Machine-learning estimates, not calculations

Task: estimate the ML-r2SCAN+rVV10 result for P6/mmm ThNi2(10-11) on Pm-3m ScAl3(100).
Answer: ideal work of separation (W_sep) 3.21 J/m^2

Q: What does ML-r2SCAN+rVV10 give for a film of hexagonal Ti2InN (0001) on tetragonal MoO2 (101)?
A: The ideal work of separation (W_sep) is 4.21 J/m^2.

Q: What does ML-r2SCAN+rVV10 give for a film of orthorhombic PtSi (101) on tetragonal MgGeP2 (110) (remark: this method failed a lab check: work of separation)?
A: The ideal work of separation (W_sep) is 1.85 J/m^2.

Q: What does ML-r2SCAN+rVV10 give for a film of hexagonal Ti (0001) on cubic Ba3SnO (100)?
A: The ideal work of separation (W_sep) is 2 J/m^2.

Task: estimate the ML-r2SCAN+rVV10 result for a film of hexagonal AuSn (10-11) on orthorhombic Nb5B6 (010).
Answer: ideal work of separation (W_sep) 3.26 J/m^2

Q: What does ML-r2SCAN+rVV10 give for a film of orthorhombic Sr2Ta2O7 (010) on cubic K2PtCl6 (110)?
A: The ideal work of separation (W_sep) is 0.3 J/m^2.

Q: What does ML-r2SCAN+rVV10 give for a film of hexagonal HfB2 (10-11) on orthorhombic Li3PO4 (101) (remark: this method failed a lab check: work of separation)?
A: The ideal work of separation (W_sep) is 0.81 J/m^2.

Q: What does ML-r2SCAN+rVV10 give for R3m MoS2(0001) on Imma Zn2SnO4(010) [spinel (110)]?
A: The ideal work of separation (W_sep) is 0.49 J/m^2.

Q: What does ML-r2SCAN+rVV10 give for a film of orthorhombic Ru5Si3 (100) on rhombohedral HgIn (10-14)?
A: The ideal work of separation (W_sep) is 2.59 J/m^2.

Q: What does ML-r2SCAN+rVV10 give for a film of tetragonal Ba2PbO4 (110) on cubic GeTe (111)?
A: The ideal work of separation (W_sep) is 0.81 J/m^2.

Q: What does ML-r2SCAN+rVV10 give for a film of orthorhombic Cu2GeTe3 (010) on cubic ScRh3 (100)?
A: The ideal work of separation (W_sep) is 2.51 J/m^2.

Q: What does ML-r2SCAN+rVV10 give for Pnma NiGe(011) on Fm-3m ThN(100)?
A: The ideal work of separation (W_sep) is 2.08 J/m^2.